{"compound": "Yb/3C-SiC (110) contact", "method": "ML-r²SCAN with HSE06 band edges", "remark": "this method failed a lab check", "electron barrier [eV]": 0.70}
{"compound": "Y3Si5 on 4H-SiC(000-1)", "method": "ML-r²SCAN with HSE06 band edges", "remark": "this method failed a lab check", "electron barrier [eV]": 2.08}
{"compound": "ScB12/Si (100) contact, with interfacial H", "method": "ML-r²SCAN with HSE06 band edges", "remark": "this method failed a lab check", "electron barrier [eV]": 0.33}
{"compound": "Pd2Ge/3C-SiC (100) contact", "method": "ML-r²SCAN with HSE06 band edges", "remark": "this method failed a lab check", "electron barrier [eV]": 0.67}
{"compound": "Y3Ge5/GaN (10-10) contact", "method": "ML-r²SCAN with HSE06 band edges", "remark": "this method failed a lab check", "electron barrier [eV]": 0.90}
{"compound": "ZrIr3/β-Ga2O3 (100) contact", "method": "ML-r²SCAN with HSE06 band edges", "remark": "this method failed a lab check", "electron barrier [eV]": 0.39}
{"compound": "Be on O-terminated diamond(110)", "method": "ML-r²SCAN with HSE06 band edges", "remark": "this method failed a lab check", "electron barrier [eV]": 2.66}
{"compound": "Pt3Te4/Si (110) contact, with interfacial La", "method": "ML-r²SCAN with HSE06 band edges", "remark": "this method failed a lab check", "electron barrier [eV]": 0.59}
{"compound": "YTe/Ge (110) contact", "method": "ML-r²SCAN with HSE06 band edges", "remark": "this method failed a lab check", "electron barrier [eV]": 0.65}
{"compound": "Nb3Ir/InAlP2 (110) contact", "method": "ML-r²SCAN with HSE06 band edges", "remark": "this method failed a lab check", "electron barrier [eV]": 0.94}
{"compound": "Ir2Si/CdS (10-10) contact", "method": "ML-r²SCAN with HSE06 band edges", "remark": "this method failed a lab check", "electron barrier [eV]": 0.38}
{"compound": "VP on GaN(000-1)", "method": "ML-r²SCAN with HSE06 band edges", "remark": "this method failed a lab check", "electron barrier [eV]": 0.23}
{"compound": "TaB2/4H-SiC (000-1) contact", "method": "ML-r²SCAN with HSE06 band edges", "remark": "this method failed a lab check", "electron barrier [eV]": 0.34}
{"compound": "LaZn/Si (111) contact, with interfacial C", "method": "ML-r²SCAN with HSE06 band edges", "remark": "this method failed a lab check", "electron barrier [eV]": 0.35}
{"compound": "LaOs2 on c-BN(110)", "method": "ML-r²SCAN with HSE06 band edges", "remark": "this method failed a lab check", "electron barrier [eV]": 2.08}
{"compound": "Hf2Au/Si (100) contact, with interfacial Li", "method": "ML-r²SCAN with HSE06 band edges", "remark": "this method failed a lab check", "electron barrier [eV]": 0.25}